Estimates for ideal, clean interfaces

Compound  Functional  Remark  Work of separation [J/m²]
P4/mmm CoPt(001) on Pna21 BiInO3(100)  surrogate r²SCAN+rVV10  this method failed a lab check: work of separation  2